Estimated by a model fitted to DFT

- SrH2(001) (Pnma) grown on Cu2CdSiSe4(010) (Pmn21): ML-r2SCAN+rVV10 work of separation 1 J/m²